Surrogate-model predictions

At the ML-r2SCAN level, Al atom at an interstitial site in the +1 charge state in Ga2O3 (β-phase) shows a migration enthalpy of 1.22 eV. According to surrogate HSE06, the Nb_Hf-Si_Hf pair in polar orthorhombic HfO2 (remark: shallow levels aren't counted) has a transition level above valence band (-4/-5) of 5.94 eV. At the ML-HSE06 level, a single Ce vacancy adjacent to the H_i defect in fluorite CeO2 shows a binding energy (attraction positive) for v_Ce(-1) + H_i(+1) → v_Ce–H_i(0) of 1.39 eV. At the ML-estimated HSE06 level, Sn on the Cd sublattice and the Se-on-Te substitution side by side in zinc-blende CdTe shows a binding energy for Se_Te(0) + Sn_Cd(+2) → Se_Te–Sn_Cd(+2) of 0.05 eV. According to ML-estimated HSE06, As on O's site next to P on Si's site in α-quartz SiO2 (remark: shallow levels aren't counted) has a ε(+1/0) − E_V of 2.36 eV. According to surrogate HSE06, diffusing C interstitials, q = 0 in ZnTe (zinc-blende) has an activation energy for migration of 0.78 eV. According to surrogate HSE06, the nearest-neighbour pair of the Sr_Be substitutional defect and Li occupying one Be site in wurtzite BeO (remark: shallow levels aren't counted) has a ε(+2/+1) measured down from the conduction band edge of 9.53 eV. At the ML-HSE06 level, P at a Si site beside Fe substituting for Si in hafnon, HfSiO4 (remark: shallow levels aren't counted) shows an energy of the -1/-3 transition above the valence band top of 6.14 eV.